ML-r2SCAN+rVV10 predicts that a neutral Y vacancy in YAgSb2 (P4/nmm) has a change in total supercell magnetisation on introducing a vacancy of -0.001 μB.